Source of all values: a machine-learned model estimating the named method's output, not calculations or measurements. Some random noise has been added.

Result for the C adatom and Mn on the W sublattice on neighbouring sites in monolayer WS2, surrogate HSE06 level, pair binding energy (energy of the isolated neutral defects minus that of the neutral pair): about 1.17 eV.
The surrogate r2SCAN dopant segregation energy (positive if the dopant prefers the semiconductor interior to every interface site) for an interface between IrO2 and Si(111) containing the Mn interstitial (remark: an idealized interface) is -2.33 eV.
In the case of Si containing an extra Cr atom between lattice sites and an extra Na atom between lattice sites as nearest neighbours, the pair binding strength (energy by which the neutral pair lies below its separate neutral constituents) from surrogate HSE06 is 0.9 eV.
Density functional theory with surrogate HSE06 puts the neutral binding energy (referenced to the two isolated neutral defects, positive if pairing is favoured) for the H interstitial with one S atom in place of a host Se atom as its nearest neighbour in bulk 2H-WSe2 at 0.1 eV.
Here the segregation energy (final minus initial energy as the dopant leaves the semiconductor interior for the best interface site) for the Zn_i defect at the interface of amorphous Lu2O3 on Ge(001) (remark: an idealized interface; a learned potential made the glass) is given by surrogate r2SCAN as -1.92 eV.
Evaluating the segregation energy (final minus initial energy as the dopant leaves the semiconductor interior for the best interface site) for substitutional Zn in the interfacial region of RhGe/Ge(001) (remark: an idealized interface) with surrogate r2SCAN gives -0.9 eV.
This section concerns interstitial vanadium at the interface that Si(001) forms with HfGe2 (C49) (remark: an idealized interface), whose bulk-to-interface transfer energy (dopant energy at the best interface site minus that in the semiconductor) in surrogate r2SCAN is about -1.7 eV.
The surrogate HSE06 number for the neutral complex binding energy of a complex of Zn on the Ge sublattice and an interstitial B atom at nearest-neighbour separation in SiGe, ordered as zinc blende (the real alloy is random) is 2.8 eV.
